Learned estimates of DFT results for materials that may not exist (not first-principles results)

| Compound | Symmetry | Case | Functional | Remark | Result |
|---|---|---|---|---|---|
| Cu2Ti | P6/mmm | - | ML-r2SCAN meta-GGA | - | predicted bandgap 0.00 eV |
| Pb2Te3O8 | Cmcm | - | ML-r2SCAN meta-GGA | - | formation energy per atom -1.17 eV per atom |
| NaAt (101) surface | Pnma | from the bulk band edges | ML-r2SCAN+rVV10 | - | VBM depth below vacuum 5.54 eV |
| amorphous La48Si38B14 oxide | - | - | ML-r2SCAN meta-GGA | a learned potential made the glass | dielectric constant κ (static) 13.8 |